{"compound": "Rh4Ir", "space_group": "I4/m", "method": "ML-DFT (r2SCAN)", "remark": "without LO-TO splitting", "ω_max(Γ) [cm⁻¹]": 216}
{"compound": "Cu4Ge4Te9Se3", "space_group": "P21/m", "method": "ML-r²SCAN+rVV10", "remark": "without LO-TO splitting", "ω_max(Γ) [cm⁻¹]": 269}
{"compound": "ZnGa2TeO3", "space_group": "P1", "method": "ML-DFT (r2SCAN)", "remark": "without LO-TO splitting", "ω_max(Γ) [cm⁻¹]": 615}
{"compound": "TiW2MnFe5Al3", "space_group": "I-4m2", "method": "ML-DFT (r2SCAN)", "remark": "without LO-TO splitting", "ω_max(Γ) [cm⁻¹]": 414}